Predictions of a model fitted to DFT for possibly hypothetical materials (not calculations):

1. amorphous Zn73Ga17Sn10 oxide: ML-r2SCAN+rVV10 (remark: a learned potential made the glass) mass per unit volume 5.66 g/cm³